Machine-learning estimates, not calculations

Formula; System; Functional; Remark; Depth of the -2/-3 level below the CBM [eV]
monoclinic HfO2; B on Hf's site next to interstitial F; ML-HSE06; shallow levels aren't counted; 0.17